Estimated by a model fitted to DFT

estimated r²SCAN+rVV10 gives hexagonal Nd(0001) on tetragonal Nb3B2(110) an interface separation energy of 3.31 J m⁻².

estimated r²SCAN+rVV10 predicts that a Ce(111) coating on Y-terminated YB2(11−21) (remark: this method has passed no lab check, and failed one on pairs that react) has a work of interfacial separation per unit area of 1.94 J m⁻².

estimated r²SCAN+rVV10 gives tetragonal MnPd(110) on hexagonal VB2(10-12) an interface separation energy of 3.66 J m⁻².

estimated r²SCAN+rVV10 gives hexagonal Cd(0001) on orthorhombic HfSi2(010) an interface separation energy of 2.06 J m⁻².

estimated r²SCAN+rVV10 gives cubic HoTl(100) on cubic VIr3(100) an interface separation energy of 4.69 J m⁻².

estimated r²SCAN+rVV10 gives a Rh(001) coating on Ta-terminated tungsten carbide-type TaN(0001) (remark: this method has passed no lab check, and failed one on pairs that react) a work of interfacial separation per unit area of 7.01 J m⁻².

estimated r²SCAN+rVV10 gives hexagonal Zr3Al3C5(0001) on cubic CdF2(111) (remark: this method failed a lab check: work of separation) an interface separation energy of 2.79 J m⁻².

estimated r²SCAN+rVV10 predicts that cubic GaSb(110) on tetragonal HgI2(001) has an interface separation energy of 0.17 J m⁻².

estimated r²SCAN+rVV10 gives cubic Pb(111) on orthorhombic ZrPtGe(101) an interface separation energy of 1.78 J m⁻².

estimated r²SCAN+rVV10 gives Fm-3m InTe(100) on Im-3m Li(110) an interface separation energy of 1.41 J m⁻².

estimated r²SCAN+rVV10 gives hexagonal Pd2Si(10-10) on tetragonal ZrO2(101) (remark: this method failed a lab check: work of separation) an interface separation energy of 1.48 J m⁻².

estimated r²SCAN+rVV10 gives a Sr(111) coating on diamond-type C(110) (remark: this method failed its lab check) a work of interfacial separation per unit area of 2.59 J m⁻².

estimated r²SCAN+rVV10 gives orthorhombic CdP2(010) on tetragonal ZrO2(001) an interface separation energy of 0.55 J m⁻².

estimated r²SCAN+rVV10 gives P-3m1 CaMg2Sb2(0001) on P-3m1 BaMg2Bi2(0001) an interface separation energy of 1.26 J m⁻².

estimated r²SCAN+rVV10 predicts that P42/nmc HfO2(100) on P-3m1 MgAl2C2(0001) has an interface separation energy of 1.43 J m⁻².

estimated r²SCAN+rVV10 gives orthorhombic LaRh(010) on hexagonal MoC(10-10) an interface separation energy of 3.32 J m⁻².

estimated r²SCAN+rVV10 gives Ba(110) on YPO4(100) (zircon structure) (remark: this method failed a lab check: a work of adhesion's change between two substrates) a work of interfacial separation per unit area of 0.94 J m⁻².

estimated r²SCAN+rVV10 gives cubic Cu3VSe4(100) on orthorhombic Ca3Ti2O7(100) an interface separation energy of 0.99 J m⁻².

estimated r²SCAN+rVV10 gives trigonal IrGe4(0001) on tetragonal FePt(101) an interface separation energy of 2.77 J m⁻².

estimated r²SCAN+rVV10 gives Im-3m Li(110) on Pm-3m Ba3SnO(100) an interface separation energy of 1.08 J m⁻².

estimated r²SCAN+rVV10 predicts that orthorhombic ZrGe(010) on cubic Al(100) has an interface separation energy of 2.3 J m⁻².

estimated r²SCAN+rVV10 predicts that cubic HoTe(100) on trigonal Sm2O2Se(01-11) (remark: this method failed a lab check: work of separation) has an interface separation energy of 0.86 J m⁻².

estimated r²SCAN+rVV10 gives Cmcm ScGe(111) on Cmcm ZrSi2(010) an interface separation energy of 2.38 J m⁻².

estimated r²SCAN+rVV10 predicts that cubic ScRh3(100) on orthorhombic Bi2S3(100) (remark: this method failed a lab check: work of separation) has an interface separation energy of 2.07 J m⁻².